TlNb2AsS10 (space group Pc) / ML-r²SCAN+rVV10 / effective mass of a hole (m*<sub>h</sub>): 2.84 m0
Ag<sub>3</sub>FO<sub>4</sub>Te (space group P-43m) / ML-r²SCAN / effective mass of a hole (m*<sub>h</sub>): 1.85 m0
H<sub>14</sub>O<sub>3</sub>Pb<sub>13</sub>S (space group P-1) / ML-r²SCAN+rVV10 / effective mass of a hole (m*<sub>h</sub>): 1.04 m0
RbRa<sub>2</sub>PaO<sub>5</sub> (rubidium radium protactinium oxide) (space group P-1) / ML-r²SCAN / effective mass of a hole (m*<sub>h</sub>): 2.62 m0
BiCuTiO<sub>4</sub> (bismuth copper titanium oxide) (space group Pc) / ML-r²SCAN+rVV10 / effective mass of a hole (m*<sub>h</sub>): 4.6 m0
AuFrO2 (space group No. 1) / ML-r²SCAN / effective mass of a hole (m*<sub>h</sub>): 3.4 m0
FeGe<sub>12</sub>H<sub>8</sub>MoN<sub>2</sub>S<sub>4</sub> (space group P2<sub>1</sub>/m) / ML-r²SCAN+rVV10 / effective mass of a hole (m*<sub>h</sub>): 2.89 m0
K2FeI2F2 (space group C2/m) / ML-r²SCAN+U / effective mass of a hole (m*<sub>h</sub>): 7.7 m0
Br<sub>6</sub>ClMg<sub>2</sub>Ta (space group P2<sub>1</sub>/m) / ML-r²SCAN+rVV10 / effective mass of a hole (m*<sub>h</sub>): 7.0 m0
C<sub>14</sub>H<sub>11</sub>As<sub>3</sub>O<sub>2</sub>S (space group P-1) / ML-r²SCAN+rVV10 / effective mass of a hole (m*<sub>h</sub>): 6.8 m0
C<sub>2</sub>N<sub>2</sub>Pt (space group P-3m1) / ML-r²SCAN / effective mass of a hole (m*<sub>h</sub>): 0.76 m0
Hf<sub>4</sub>MnO<sub>24</sub>P<sub>6</sub> (space group R-3) / ML-r²SCAN+U / effective mass of a hole (m*<sub>h</sub>): 9.4 m0
RbBa<sub>2</sub>Nb<sub>3</sub>O<sub>10</sub> (rubidium barium niobium oxide) (space group P4/mmm) / ML-r²SCAN / effective mass of a hole (m*<sub>h</sub>): 2.85 m0
CsPu2Ag3Pb6O24 (space group R-3m) / ML-r²SCAN / effective mass of a hole (m*<sub>h</sub>): 5.8 m0
InN<sub>3</sub>O<sub>11</sub>Ta<sub>2</sub>Tb (space group Pnma) / ML-r²SCAN / effective mass of a hole (m*<sub>h</sub>): 9.0 m0
Tl<sub>4</sub>SnSe<sub>7</sub> (thallium tin selenide) (space group Pc) / ML-r²SCAN+rVV10 / effective mass of a hole (m*<sub>h</sub>): 1.25 m0